Estimates, from a fitted model

Each compound, then its ML-estimated enthalpy of formation ΔH_f [eV atom⁻¹]
Nb3.9Ge0.1 = -0.06
Na2SnCl6 = -1.59
KCu4S4 = -0.50
LiBCl4 = -1.45
AgBi3PO2F11 = -2.32
Co2NiAl = -0.31
Al2Ti3O9 = -3.32
LuO3Sm = -3.85